Estimates from a network trained on simulations (not calculations).

ML-r2SCAN+rVV10 predicts that TiNa<sub>4</sub>Se<sub>4</sub> [P4<sub>2</sub>/nmc, #137] has an E<sub>coh</sub> per atom of 3.59 eV/atom.
ML-r2SCAN predicts that CrAcO<sub>4</sub>Br [C2/m, #12] has an E<sub>coh</sub> per atom of 5.37 eV/atom.
ML-r2SCAN predicts that Ag12ZnAl2PS16 [I-42m] has an E<sub>coh</sub> per atom of 3.28 eV/atom.
ML-r2SCAN+rVV10 predicts that C<sub>10</sub>H<sub>16</sub>BrCuN<sub>4</sub>S<sub>2</sub> [C2/c, #15] has an E<sub>coh</sub> per atom of 4.37 eV/atom.
ML-r2SCAN+rVV10 predicts that Ga24Zr6O19(O2)5 [P1] has an E<sub>coh</sub> per atom of 5.31 eV/atom.
ML-r2SCAN predicts that In<sub>2</sub>PtRh [P4/mmm, #123] has an E<sub>coh</sub> per atom of 4.46 eV/atom.
ML-r2SCAN gives Pt<sub>3</sub>Zn<sub>2</sub>Pd<sub>5</sub> [Cmcm, #63] an E<sub>coh</sub> per atom of 4.36 eV/atom.
ML-r2SCAN+rVV10 gives Al<sub>3</sub>Li<sub>3</sub>Na<sub>6</sub>Sb<sub>2</sub>As<sub>4</sub> [C222, #21] an E<sub>coh</sub> per atom of 2.94 eV/atom.